Estimates, from a fitted model

# ML-estimated volume per atom [Å³]; ML-estimated bulk modulus K [GPa]; ML-estimated melting point [K]; ML-estimated thermal conductivity κ [W/(m K)]
Rb2MnZnBr2Cl4 is 28.6, 19.8, 759, 0.66
Ag9YO6 (space group I4/m) is 15.48, 93, 1209, 0.99
CrH4C2Cl4O2 is 15.95, 11.7, 466, 1.77
AgPrTe2 (silver praseodymium telluride) is 29.6, 46.2, 1401, 0.89
Ge4Ho3Rh4 is 17.67, 139, 1903, 10.9
K2RbSi17 (potassium rubidium silicide) is 20.5, 78, 1222, 13.3
SBr4 is 32.7, 8.6, 308, 0.98
K3NiB5O11 is 12.43, 52, 1106, 2.84
Ti2Cu3I9 (titanium copper iodide) is 32.0, 17.5, 718, 0.85
Dy-Ba-Pd compound Dy7Ba2Pd2 is 32.6, 33.7, 1104, 0.68
CaFeHAsO5 is 11.43, 83, 1282, 2.18
Cd3B28 (cadmium boride) is 8.26, 183, 1945, 18.9
Mg0.36Cu0.64Ti2O5 (magnesium copper titanium oxide) is 11.34, 166, 1777, 2.54
Eu4Bi2O9 (europium bismuth oxide) is 15.71, 101, 1810, 2.52
caesium dicyanamide is 20.0, 18.0, 564, 2.79
C14H22Br2NiO4Mg4 is 10.96, 15.6, 524, 2.26
K4Fe4F13 is 13.93, 72, 1204, 3.08
Ru2N2O is 10.56, 235, 1454, 20.7
Sm4O3N2 is 16.12, 125, 2085, 2.46
Ge2MoSe6 is 24.3, 27.3, 987, 2.26
BiRhBr6 (space group P-1) is 30.1, 16.1, 680, 0.54
Na2Fe3TiO8 (sodium iron titanium oxide) (space group Fd-3m, no. 227) is 11.55, 125, 1553, 3.61
Cs5Hf2F13 (cesium hafnium fluoride) is 20.5, 23.0, 1023, 1.05
RbBe2AuO3F2 is 14.54, 42.8, 1125, 2.71
SeH6C2SBr4 (space group P-1) is 17.79, 9.1, 358, 1.15
Ba3Al0.97Ga0.03HO4 is 16.93, 74, 1754, 1.48
TbCr6Sb6 (terbium chromium antimonide) is 20.0, 81, 1413, 3.74
Li5As3Sn is 18.58, 37.7, 1174, 2.89
SrKSeF is 24.7, 38.3, 1385, 2.29
Ba5SeTe4 is 40.7, 34.1, 1962, 2.98
Zr2H2O3F4 is 10.85, 77, 1017, 2.28
La6HgGe2Te14 is 32.2, 41.7, 1366, 0.57